Estimates, from a fitted model

# ML-estimated volume per atom [Å³ per atom]; ML-estimated bulk modulus B [GPa]; ML-estimated tensile modulus [GPa]; ML-estimated total thermal conductivity [W/(m K)]
YbGd, 38.3, 20.1, 32.6, 6.0
KFeH4O2Cl3, 15.22, 22.2, 29.8, 1.27
R-3 GeH2NiS4, 17.33, 28.6, 47.8, 3.19
TmRhSi, 17.30, 140, 178, 13.9
Rb3Cu2Al5, 29.4, 26.8, 35.9, 23.1
HfAg2F6, 13.74, 57, 38.0, 0.96
Sn0.08Sr0.92S, 27.0, 55, 82, 2.78
RhAsO4, 11.08, 126, 164, 12.2
CaZnAsF, 17.76, 66, 84, 2.66
PrHSeO4, 13.66, 57, 68, 1.44
Zn2AuO3F, 12.62, 103, 101, 2.56
Yb2Pt, 26.1, 62, 58, 9.2
KNi3Cl4H8NO16, 11.58, 28.0, 38.3, 1.73
CuH2O2ClN, 11.92, 24.3, 33.0, 1.98
AlFe0.8Ge0.2, 13.02, 142, 210, 5.2
TeH6C2OCl4, 15.99, 9.1, 11.4, 1.15
Rb4Cr11Al2O20F, 12.26, 133, 166, 3.33
BH12O2I3Si2, 15.78, 9.6, 12.6, 1.05
Rb2MnH4Br4O2, 21.5, 16.0, 19.2, 0.63
CeNb2I2O8, 16.54, 60, 89, 1.35
Ba6Sm2Zr4O17, 15.93, 136, 192, 2.50
LiYCrH4C6O6, 11.67, 36.8, 49.4, 2.41
FeBr6N9, 23.7, 12.1, 15.3, 2.06
Cmc21 Cs2H2SeCl4O2, 24.4, 10.5, 12.4, 0.484